monolayer WS2 on HfTe2 by ML-r2SCAN+rVV10 with HSE06 band edges (remark: this method failed a lab check) => n-SBH 1.06 eV
Zr3TiO8 (space group P42/mcm) by ML-HSE => estimated E_gap 4.54 eV